Estimates, from a fitted model

For each compound: ML-estimated minimum direct gap [eV]; ML-estimated bulk modulus [GPa]; ML-estimated highest optical phonon frequency [THz]; ML-estimated high-frequency dielectric constant; ML-estimated Debye temperature θ_D [kelvins]
Ag₂S₄SnSr = 1.99 40 10.5 6.1 200
BiN = 1.10 76 9.91 15.2 240
BiSeBr₀.₇Cl₀.₃ = 1.62 27 6.63 9.0 140
Cs₂AgBiBr₁.₃₄I₄.₆₆ = 2.07 19 4.70 5.4 120
monoclinic La₁.₅₈Bi₀.₄₂S₃ (space group C2/m) = 1.91 67 9.52 8.3 270
cubic Al₀.₆₈In₀.₃₂As (space group F4̄3m) = 2.17 72 10.9 9.1 330
rhombohedral GaS₃Si (space group R3̄) = 3.51 37 17.7 6.2 280
cubic PSbZn₃ (space group Pm3̄m) = 0.67 60 8.45 15.0 240